Estimates for ideal, clean interfaces

Im3̄m Ta (111) deposited on F4̄3m BP (110) was studied in surrogate r2SCAN+rVV10 (remark: this method failed a lab check: work of separation), where its work of separation equals 3.27 J/m².

Within surrogate r2SCAN+rVV10, Ag(001) on V-ended VB2(0001) (aluminium diboride structure) (remark: this method has passed no lab check, and failed one on pairs that react) is found to have a work of separation of 3.18 J/m².